Neural-network predictions.

[ML-r2SCAN+rVV10 with HSE06 band edges] Pm-3m PrB6(111) on C2/c SrGeO3(10-1) (remark: this method failed a lab check; 4f levels left out): φ_Bn = 0.64 eV
[ML-r2SCAN] Ta2Nb11CrIr4 (space group P-4m2), (111) surface: surface formation energy = 2.81 J/m^2
[ML-r2SCAN+rVV10] VIr3 (space group Pm-3m): E_form = -0.53 eV atom⁻¹
[ML-HSE06] Ra2SrTeO6 (space group Fm-3m): electronic contribution to the dielectric constant = 3.55
[ML-HSE06] Sr2ErIrWO9 (space group P21): electronic contribution to the dielectric constant = 5.16
[ML-r2SCAN+rVV10] ZnMnTeO (space group R3m): hole effective mass = 0.59 m_0
[ML-HSE06] Hg4Se3S (space group R-3c), N on S's site (remark: further charges may be stable): trap level E_t − E_v (0/1-) = 0.29 eV
[ML-r2SCAN+rVV10] MnNb2Te6 (space group C2/m) (remark: without LO-TO splitting): highest phonon wavenumber at q = 0 (without LO–TO splitting) = 247 cm⁻¹
[ML-r2SCAN and PBEsol+U] RbAl6Si2F27 (space group R32): static ε_r = 4.79
[ML-r2SCAN with HSE06's shift] amorphous Sn0.47W0.29Zn0.14In0.1O2.1 (remark: a learned potential made the glass; this method failed a lab check): predicted Tauc gap = 3.57 eV
[ML-r2SCAN] KCuPO4 (space group P21), P_Cu–Cu_P double antisite, charge: 0: swap energy ΔE_swap for two nearby atoms = 3.96 eV
[ML-r2SCAN] amorphous SiTiAlOxNy (Si:Ti:Al = 88:6:6, O:N = 75:25) (remark: a learned potential made the glass): zero-frequency dielectric constant = 5.66
[ML-HSE06] Dy3CuSnSe7 (space group P63), selenium antisite on the dysprosium site (SeDy) (remark: further charges may be stable; 4f levels left out): trap level E_t − E_v (1+/0) = 0.58 eV
[ML-r2SCAN+rVV10] 1L-HfSe2/Ni(100): unrelaxed work of separation W_sep = 1.34 J/m^2
[ML-r2SCAN] Ba4MnPa3O12 (space group Im-3m), (211) surface: surface formation energy = 0.91 J/m^2
[ML-r2SCAN+U] Mn2In3Fe3P8Pb6O36 (space group P-1): electron effective mass = 21.6 m_0